compound; space group; case; method; remark; acceptor ionization energy (0/−) [eV]
C2H10AlN; P21/c; Va_C; ML-DFT-HSE06; further charges may be stable; 5.23
Gd2O3S9Y6; I-4c2; Mg_Gd; ML-DFT-HSE06; further charges may be stable; 0.28